Surrogate-model predictions

## 4H-SiC, S-on-C substitution directly beside one K atom in an interstitial position
ML-predicted HSE06 results
remark: shallow levels aren't counted
transition level below conduction band (+3/+2): 1.19 eV

## SiGe, ordered as zinc blende (the real alloy is random), La atom at an interstitial site in charge state +1
ML-predicted r2SCAN results
rate-limiting migration barrier: 1.69 eV

## cubic diamond (C), nearest-neighbor pair of a Cl_i interstitial and Ga at a C site
surrogate HSE06 results
remark: shallow levels aren't counted
E(-1/-2) − E_VBM: 5.11 eV

## alpha-Al2O3 (space group R-3c), substitutional S on the O site in the first coordination shell of a single Ga atom replacing Al
ML-predicted HSE06 results
binding energy of the +2 complex: 0.29 eV

## rock-salt MgO, As on O's site next to interstitial O
estimated HSE06 results
pair binding energy (As_O(0) + O_i(0) → As_O–O_i(0)): 0.99 eV

## tetragonal SrTiO3, La_Ti-Re_Ti complex
estimated HSE06 results
remark: shallow levels aren't counted
+3/+2 thermodynamic level (from VBM): 0.47 eV

## wurtzite AlN, Fe_Al-O_i pair
ML-estimated HSE06 results
remark: shallow levels aren't counted
thermodynamic charge transition level (+1/0) from the valence band: 0.67 eV

## bulk hexagonal BN, nearest-neighbour pair of Re on the B sublattice and the P-on-B substitution
surrogate HSE06 results
binding energy (positive if they attract) (P_B(0) + Re_B(0) → P_B–Re_B(0)): 1.44 eV

## SiO2, -1 state of As substituting O and migrating via a O vacancy, α-quartz
ML-HSE06 results
diffusion barrier: 4.83 eV

## zinc-blende InP (space group F-43m), extra O atom between lattice sites adjacent to the C_P substitutional defect
ML-HSE06 results
binding energy with the Fermi level at mid-gap: 0.44 eV

## monoclinic HfO2, complex of a vacancy on the oxygen site and interstitial copper
surrogate HSE06 results
fixed-charge binding energy (q = +1): 1.59 eV

## silicon, Cu on Si's site next to Se on Si's site
estimated HSE06 results
remark: shallow levels aren't counted
+1/0 level, VBM-referenced: 0.31 eV